Surrogate-model predictions

| crystal | functional | interfacial work of separation [J/m^2] |
|---|---|---|
| Cmcm FeAl6(001) on Cmcm Hf3AlN(001) | ML-estimated r²SCAN+rVV10 | 3.02 |